Rough figures, taken from calculations and perturbed at random.

In approximate r²SCAN+rVV10 with HSE06 band edges, the valence band offset E$_{v}$(CaTiO$_{3}$) − E$_{v}$(BiAlO$_{3}$) associated with Pnma CaTiO3(100) on R3c BiAlO3(11-20) is -0.37 eV.
Checked the approximate r²SCAN+rVV10 with HSE06 band edges valence band offset E$_{v}$(PtS) − E$_{v}$(CaMgC$_{2}$O$_{6}$) for P42/mmc PtS(112) on R-3 CaMgC2O6(10-14) and got 3.6 eV.
Question: For a cubic BAs(110)/cubic ZnGa$_{2}$O$_{4}$(110) stack, what is the valence band offset E$_{v}$(BAs) − E$_{v}$(ZnGa$_{2}$O$_{4}$) in approximate r²SCAN+rVV10 with HSE06 band edges? Answer: 3.41 eV.
In this work, the valence band offset E$_{v}$(Nd$_{2}$O$_{2}$Te) − E$_{v}$(LaYO$_{3}$) for a tetragonal Nd$_{2}$O$_{2}$Te(103)/orthorhombic LaYO$_{3}$(100) stack (remark: 4f levels left out) at the approximate r²SCAN+rVV10 with HSE06 band edges level is 2.49 eV.
